Surrogate-model predictions for real and hypothetical materials:

I-42d CuAlS$_2$(103)/Fm-3m Li$_2$S(110) interface
functional: ML-r2SCAN+rVV10
remark: this method failed a lab check
work of separation W$_{sep}$: 1.12 J m⁻²

Pm-3m LaCd(100)/Im-3m Ta(110) interface
functional: ML-r2SCAN+rVV10
remark: this method failed a lab check
work of separation W$_{sep}$: 2.78 J m⁻²

Pm-3m Fe$_4$N(110)/Fm-3m HoN(100) interface, lattice match 2
functional: ML-r2SCAN+rVV10
remark: this method failed a lab check
work of separation W$_{sep}$: 2.44 J m⁻²

P2$_1$/c La$_2$SiO$_5$(100)/P3$_1$21 Te(10-10) interface
functional: ML-r2SCAN+rVV10
remark: this method failed a lab check
work of separation W$_{sep}$: 0.43 J m⁻²